Approximate values: calculated results with some random noise added.

Approximate HSE06 + SOC puts the Φ_Bn shift for P substituting for Si on the film side of the interface between Si and amorphous Ti0.50Si0.50 (sample 14, site 4, coordinated by 5 Ti and 3 Si) at -0.04 eV.
In approximate r²SCAN (VASP, relaxed), the Φ_Bn shift associated with In_Si at the a-Ti0.50Si0.50/Si contact (sample 3, plane 2, site 1, neighbours: 1 Ti, 4 Si) is about 0.27 eV.
Our approximate r²SCAN (VASP, relaxed, k points: 4) estimate of the Φ_Bn shift for B in a void of the film (site 2, with 1 Ti and 2 Si as neighbours) at a contact of amorphous Ti0.50Si0.50 on Si, sample 4 is about 0.31 eV.
In this work, the Φ_Bn shift for Al for Si in plane 2 (site 2, with 4 Si as neighbours) at a contact of amorphous Ti0.33Si0.67 on Si, sample 4 at the approximate r²SCAN (VASP, relaxed, k points: 4) level is about 0.4 eV.
